# Values estimated by a neural network for possibly hypothetical materials

When orthorhombic NiGe(001) on top of trigonal BaMg2P2(10-11) is calculated with ML-r²SCAN+rVV10 with HSE06 band edges (remark: this method failed a lab check), the electron barrier height is 0.4 eV.